Please note that all values here are machine-learned estimates of the indicated method's results, not actual calculations or measurements. Some random noise has been added.

The ML-predicted DFT-r2SCAN value of the interface segregation energy for one zirconium atom in an interstitial position at the interface of YGe on Si (111) (remark: an idealized interface) is -1.7 eV.
Here the work of separation for Pt (001) on Re-ended ReB2 (0001) (rhenium diboride type) with 1.3e15 nitrogen atoms per square centimetre where the two meet (remark: this method has passed no lab check, and failed one on pairs that react) is given by ML-predicted r2SCAN+rVV10 as about 2.3 J/m2.
Checked the ML-predicted r2SCAN+rVV10 work of separation after relaxation for Sn (100) bonded to Pd2Si (11-21) (Fe2P type) with hydrogen impurities at 1.2e15 cm⁻² in between (remark: this method has passed no lab check, and failed one on pairs that react) and got 1.0 J/m2.
For the interfacial segregation energy (energy at the preferred interface site, taking the semiconductor interior as zero) of one tin atom in place of a host Si atom at the junction of ScAg (relaxed from COD 1509537) and Si (110) (remark: an idealized interface), ML-predicted DFT-r2SCAN yields 0.3 eV.
With the ML-predicted r2SCAN+rVV10 functional, the relaxed work of adhesion for SrF2 (110) (fluorite type) coated with Al (111), with 2.8 atoms/nm² of oxygen at the boundary (remark: this method failed a lab check: a work of adhesion's change between two substrates) works out to 0.5 J/m2.
Estimated relaxed separation work for AlF3 (11-20) (rhombohedral trifluoride type) covered first with 7.2e14 zirconium atoms per square centimetre and then with Ni (111) (remark: this method failed a lab check: a work of adhesion's change between two substrates) (ML-predicted r2SCAN+rVV10): 1.16 J/m2.
[ML-predicted DFT-HSE06] The binding energy of the complex for neutral defects (energy cost of separating the pair) for the (Se_N + C_i) complex in wurtzite GaN is 1.7 eV.
Here the segregation energy (energy change on moving the dopant from inside the semiconductor to its most stable interface site) for substitutional bismuth at the Pd2Ge/Si (111) interface (remark: an idealized interface) is given by ML-predicted DFT-r2SCAN as -1.0 eV.
Going by ML-predicted DFT-HSE06, the interstitial trapping energy (energy before capture minus energy after, neutral charge states throughout) for a single manganese interstitial bound to a complex of one vacancy and one C on adjoining lattice sites in α-germanium should be 4.7 eV.
